Estimates for ideal, clean interfaces

When P63/mmc Ta3AlC2(0001) with a C2/m CuAl(10-1) overlayer is calculated with surrogate r²SCAN+rVV10, the interfacial work of separation is 3.83 J/m^2.

When the Cd(0001)–Ti-terminated 211 MAX-type Ti2SC(0001) interface is calculated with surrogate r²SCAN+rVV10 (remark: this method has passed no lab check, and failed one on pairs that react), the interfacial work of separation is 2.93 J/m^2.

When Pnma PdSi(011) with a P4/mmm MnAl(001) overlayer is calculated with surrogate r²SCAN+rVV10, the interfacial work of separation is 3.04 J/m^2.

When Fd-3m Ge(111) with a P-3m1 SrZn2As2(0001) overlayer is calculated with surrogate r²SCAN+rVV10, the interfacial work of separation is 1.43 J/m^2.

When Fm-3m K2SnCl6(111) with a Pm-3n Mo3Ge(111) overlayer is calculated with surrogate r²SCAN+rVV10 (remark: this method failed a lab check: work of separation), the interfacial work of separation is 1.79 J/m^2.

When Fd-3m PrPt2(110) on P4/mmm CoPt(001) is calculated with surrogate r²SCAN+rVV10, the interfacial work of separation is 4.09 J/m^2.

When P63/mmc MnAs(10-10) with a Fm-3m Ir(111) overlayer is calculated with surrogate r²SCAN+rVV10, the interfacial work of separation is 2.96 J/m^2.

When F-43m TaRuSb(110) with a F-43m InP(110) overlayer is calculated with surrogate r²SCAN+rVV10, the interfacial work of separation is 2.33 J/m^2.